# Neural-network predictions for real and hypothetical materials (not simulated directly)

[ML-r2SCAN on a learned potential's paths] Ru2NiGaInZn2 (P-1, #2), Ru_i diffusion, path: the easiest: barrier height for migration = 0.80 eV